ML estimates for materials that may not exist (not calculations):

We ran ML-r²SCAN+rVV10 on C18H34Br4O6 (P-1) and found that its electron band mass is 6.4 m_e.
We ran ML-r²SCAN on Hf2Mg3Ag20F36 (R-3) and found that its electron band mass is 0.96 m_e.
When C16H13ClOS (Cc) is calculated with ML-r²SCAN+rVV10, the electron band mass is 6.0 m_e.
We ran ML-r²SCAN, without spin-orbit coupling, over all directions on ordered Mg0.25Zn0.75O (P3m1) and found that its electron band mass is 0.263 m_e.
We ran ML-r²SCAN on SmCa2H7 (P41212) and found that its electron band mass is 1.41 m_e.
We ran ML-HSE06 with spin-orbit coupling where it matters, over all directions on half-Heusler NbCoSn and found that its electron band mass is 0.70 m_e.
We ran ML-r²SCAN on Ti2NiRuSb2 (I-42d) and found that its electron band mass is 1.13 m_e.
When CuCoSnS4 (Imma) is calculated with ML-r²SCAN, the electron band mass is 0.66 m_e.
We ran ML-r²SCAN+U on Ca2Mn(BO3)2 (P-1) and found that its electron band mass is 0.60 m_e.
When Li2TeCl6 (Ibca) is calculated with ML-r²SCAN+rVV10, the electron band mass is 1.42 m_e.
When Rb6NbAs3O (P213) is calculated with ML-r²SCAN+rVV10, the electron band mass is 0.84 m_e.
We ran ML-r²SCAN on Cs3LaF6 (I-4) and found that its electron band mass is 0.53 m_e.